Machine-learning estimates for possibly hypothetical materials (not calculations)

Calculations on Fm-3m Mg2Ge(110) on P-4m2 AlInP2(100) [zincblende (110)] with ML-r²SCAN+rVV10 with HSE06 band edges yield a VBO (Mg2Ge − AlInP2) of 1.1 eV.